## PaOCo2 [R3m, no. 160]
ML-r2SCAN+rVV10 results
formation energy per atom: -1.22 eV atom⁻¹

## Ta2Ni/ZnSe(110) interface
ML-r2SCAN results
interface energy per unit area: 1.01 J/m2

## Sn3Si2O(PO4)6 [P-31c, no. 163]
ML-r2SCAN results
bulk elastic modulus: 66 GPa

## Ni5AuTe8(211) surface [F-43m, no. 216]
an ML model of the study of adsorption in HSE06 (starting from r2SCAN's structures) results
HSE06 adsorption energy of S: 0.27 eV